# Estimates from a network trained on simulations for real and hypothetical materials (not calculations)

an ML model of the study of a defect (r²SCAN+rVV10, against HSE06's band edges) predicts that Cd_{In} in InAlS₂ (#186) (remark: further charges may be stable) has a defect's formation energy in mid-gap, under the growth that favours it of 0.86 eV.